Compound	Space group	Functional	Conduction spin splitting [meV]
LuSc3O6	P21, No. 4	ML-r²SCAN + SOC	0.2
Ba6MgF14	R-3	ML-r²SCAN + SOC	0.0
KSrAlF6	Imma, No. 74	ML-r²SCAN + SOC	0.0
La2CdB10O19	C2, No. 5	ML-r²SCAN + SOC	5.9
Cs4Bi2O5	C2/m, No. 12	ML-r²SCAN + SOC	0.0
K2Zn2(SO4)3	P212121, No. 19	ML-r²SCAN + SOC	0.0
InPaO4	C2/m	ML-r²SCAN + SOC	0.0
Ca2BrF3	Cmcm, No. 63	ML-r²SCAN + SOC	0.0
CaZnTe2	C2/c, No. 15	ML-r²SCAN + SOC	0.0
C8H20Cl4N2Pb	P21/c	ML-r²SCAN + SOC	0.0
CsBe2GaF8	R-3m, No. 166	ML-r²SCAN + SOC	0.0
C7H5SrSmO5	P21/c	ML-r²SCAN + SOC	0.0
SrB2Te2S6	P4/mmm, No. 123	ML-r²SCAN + SOC	0.0
ordered W0.75Mo0.25Se2	P-6m2, No. 187	ML-r²SCAN + SOC	29.6
SrLiCoB4S9	Pmn21	ML-r²SCAN + SOC	0.2
C34H30N2NiO12	P-1, No. 2	ML-r²SCAN + SOC	0.0
TlSr2TaO6	P21/c, No. 14	ML-r²SCAN + SOC	0.0
K3PrV2O8	P-3m1	ML-r²SCAN + SOC	0.0
Re2N4O13	P-1, No. 2	ML-r²SCAN + SOC	0.0
Ag2Mg2(SO4)3	P212121, No. 19	ML-r²SCAN + SOC	0.0
C17H16OsNO2	P21, No. 4	ML-r²SCAN + SOC	0.5
RbAg5F6	C2/m, No. 12	ML-r²SCAN + SOC	0.0
Ag3SBr	Cmcm	ML-r²SCAN + SOC	0.0
C10H12O14Sc2	P-1, No. 2	ML-r²SCAN + SOC	0.0
Li4ZrMo4O16	I41/a	ML-r²SCAN + SOC	0.0
Zr2Rh2InBi	I-42d, No. 122	ML-r²SCAN + SOC	8.1
K2ZrS3	Pnma, No. 62	ML-r²SCAN + SOC	0.0
Pa4Ti3Mn2GeBi2O24	P-1, No. 2	ML-r²SCAN + SOC	0.0
PbSO4	P21/c, No. 14	ML-r²SCAN + SOC	0.0
ThOSe	P4/nmm, No. 129	ML-r²SCAN + SOC	0.0
Fr2RbSbCl6	P-1	ML-r²SCAN + SOC	0.0
K2BaO2	P-3m1, No. 164	ML-r²SCAN + SOC	0.0